Calculated results with some random noise added

{"formula": "Ga2O3", "sg": "C2/m", "case": "migration of interstitial Fe, β-phase, charge +2, unpaired electrons: 4", "xc": "approximate r2SCAN", "migration barrier (along [0 1 0]) [eV]": 0.19}